ML-r²SCAN gives Nd4Ga2O9 (P21/c) (remark: without LO-TO splitting) a highest optical phonon frequency at Γ of 770 cm⁻¹.